Estimates, from a fitted model

# ML-estimated mean atomic volume [Å³ per atom]; ML-estimated linear thermal expansion coefficient [10⁻⁶ K⁻¹]; ML-estimated tensile modulus [gigapascals]; ML-estimated modulus of compression [gigapascals]; ML-estimated thermal conductivity [W/(m K)]
Sm2FeO4H 12.58 10.4 126 116 2.41
Fe0.5Ni0.5Br2 25.3 20.7 27.6 19.5 2.22
Sr2NiMoS6 20.7 16.1 64 58 1.04
MnCo4Pd5Au 13.86 14.7 169 168 49.3
Cd4Sb2Rh3 19.43 13.6 111 102 18.9
K5EuO5 19.60 23.1 42.3 40.9 1.65
SrGaF5 13.52 15.4 69 53 2.06
TbZnAl2 19.21 15.0 131 79 32.1
Li2V2ZnO7 12.08 13.3 80 60 2.27
Zr3SnB 19.04 8.1 181 122 15.5
Y2H12PdC5Br2 11.89 23.6 28.1 19.8 1.73
Ba7In2S6F8 22.4 16.7 70 54 1.32
TbCo3B4O12 9.40 7.2 197 186 4.99
KS3 26.0 35.1 21.5 14.7 1.51
Si5H9Cl4Hg2BrO2 18.61 25.1 15.7 11.6 0.90
BaH5C6S2O6 11.89 23.6 25.1 19.9 1.67
TlH8C4ClO2 (P212121, No. 19) 11.06 27.7 16.6 13.5 1.14
BaNiH10Ti5.88Se0.12O11 9.50 15.1 124 82 2.47
LuSi (lutetium monosilicide) 19.83 10.2 186 107 26.1
AgBr3.75C6F1.25 19.17 29.2 15.3 13.2 1.08
Cs3NbAs2PbO10 19.12 19.3 48.8 35.9 0.92
DyCo0.95Ru0.05Ga5 17.20 14.3 150 97 35.7
HoMnC2 12.00 9.5 239 162 8.7
SrHf(VO4)2 14.74 5.0 95 69 3.10
Ga2H4WO3 11.56 17.2 47.7 34.1 2.39
Al0.6Fe0.4HO2 8.44 8.4 203 136 5.5
Rb2MgF4 16.46 24.0 60 44.7 2.01
Li2ZrPb3Se2Cl8 25.5 23.4 32.9 29.1 0.496
Na3VTe4 31.7 32.8 12.3 15.4 0.71
FeCrB4 7.72 8.9 398 215 22.4
AgAs2F12 13.98 24.3 19.2 16.1 1.63
Yb13Cr6N8Ni (C2/m) 17.08 13.5 124 89 3.02